A fitted model's guesses for real and hypothetical materials (not first-principles results)

Task: estimate the ML-r²SCAN result for an YCu$_{5}$/ZnO(000$\bar{1}$) stack.
Answer: interface energy -2.3 J/m²

Q: What does ML-r²SCAN give for a ScCo$_{2}$/β-Ga$_{2}$O$_{3}$(100) stack?
A: The interface energy is -2.7 J/m².

Task: estimate the ML-r²SCAN result for ErPt3 on Ga2AsP(110).
Answer: interface energy 0.4 J/m²

Q: What does ML-r²SCAN give for an Ag$_{3}$Sn/O-terminated diamond(110) stack?
A: The interface energy is 1.9 J/m².

Q: What does ML-r²SCAN give for a NiP$_{3}$/CdZnTe$_{2}$(110) stack?
A: The interface energy is 0.9 J/m².

Q: What does ML-r²SCAN give for a Nb$_{3}$Ga/ZnO(000$\bar{1}$) stack?
A: The interface energy is -1.5 J/m².

Q: What does ML-r²SCAN give for a V$_{2}$AlC/BAs(001) stack?
A: The interface energy is 1.0 J/m².

Q: What does ML-r²SCAN give for Hf2Ga on c-BN(001)?
A: The interface energy is 2.5 J/m².

Q: What does ML-r²SCAN give for an YB$_{12}$/Si(111) stack, with interfacial Sn?
A: The interface energy is 1.5 J/m².

Q: What does ML-r²SCAN give for Tm on c-BN(001)?
A: The interface energy is 0.6 J/m².

Task: estimate the ML-r²SCAN result for Zr2Ni on diamond(111).
Answer: interface energy 2.4 J/m²

Q: What does ML-r²SCAN give for a Hf$_{2}$Pd/InP(100) stack?
A: The interface energy is -0.3 J/m².

Q: What does ML-r²SCAN give for an AuAl$_{2}$/Si(100) stack, with interfacial Ba?
A: The interface energy is 0.9 J/m².

Task: estimate the ML-r²SCAN result for a Nb$_{2}$Se$_{3}$/InAlP$_{2}$(001) stack.
Answer: interface energy 0.7 J/m²

Task: estimate the ML-r²SCAN result for a TiAl/β-Ga$_{2}$O$_{3}$(001) stack.
Answer: interface energy -2.6 J/m²

Task: estimate the ML-r²SCAN result for a Ti$_{3}$Cu$_{4}$/GaN(000$\bar{1}$) stack.
Answer: interface energy -0.2 J/m²